Compound & Symmetry & Case & Theory & Remark & Result \\
\hline
trigonal Mg$_2$SrO$_3$ & P$\bar{3}$m1, trigonal & native magnesium interstitial, in the growth that favours it most & ML-r²SCAN with HSE06 band edges & further charges may be stable & energy of defect formation with the Fermi level at the gap centre 1.61 eV \\
KCaNb2O6F & Imma & Fe on Nb's site, in the growth that favours it most & ML-r²SCAN with HSE06 band edges & further charges may be stable & energy of defect formation with the Fermi level at the gap centre 1.16 eV \\
trigonal silicon(IV) oxide & P3$_2$21, trigonal & bismuth atom occupying a silicon lattice site, in the growth that favours it most & ML-r²SCAN with HSE06 band edges & further charges may be stable & energy of defect formation with the Fermi level at the gap centre 2.81 eV \\
RbKPtSe2 & Imm2 & F on Se's site, in the growth that favours it most & ML-r²SCAN with HSE06 band edges & further charges may be stable & energy of defect formation with the Fermi level at the gap centre 2.30 eV \\
orthorhombic SnZn$_2$SiN$_4$ & Pmn2$_1$, orthorhombic & indium atom occupying a tin lattice site & an ML model of the study of a defect (r²SCAN, against HSE06's band edges) & further charges may be stable & formation energy of the defect with the Fermi level at mid-gap, under growth conditions that favour it 0.94 eV \\
Sr2DyNbO6 & P21/c & interstitial H, in the growth that favours it most & ML-r²SCAN with HSE06 band edges & further charges may be stable & energy of defect formation with the Fermi level at the gap centre 0.43 eV \\
orthorhombic Mg$_2$BiO$_6$As & Cmc2$_1$, orthorhombic & lithium atom occupying a magnesium lattice site, in the growth that favours it most & ML-r²SCAN with HSE06 band edges & further charges may be stable & energy of defect formation with the Fermi level at the gap centre 0.08 eV \\
Sr2Sb2O7 & Imma & O vacancy, in the growth that favours it most & ML-r²SCAN with HSE06 band edges & further charges may be stable & energy of defect formation with the Fermi level at the gap centre -0.12 eV \\
tetragonal ZnNa$_2$GeSe$_4$ & I$\bar{4}$, tetragonal & sodium vacancy, in the growth that favours it most & ML-r²SCAN with HSE06 band edges & further charges may be stable & energy of defect formation with the Fermi level at the gap centre 0.15 eV \\
Cu2ZnGeS4 & I-4 & N on S's site, in the growth that favours it most & ML-r²SCAN with HSE06 band edges & further charges may be stable & energy of defect formation with the Fermi level at the gap centre 2.13 eV \\
Ca4P6O19 & P-1 & Tm on Ca's site, in the growth that favours it most & ML-r²SCAN with HSE06 band edges & further charges may be stable & energy of defect formation with the Fermi level at the gap centre 0.68 eV \\
monoclinic Pd$_2$BaS$_3$ & P2$_1$/m, monoclinic & sulfur vacancy, in the growth that favours it most & ML-r²SCAN with HSE06 band edges & further charges may be stable & energy of defect formation with the Fermi level at the gap centre 1.01 eV \\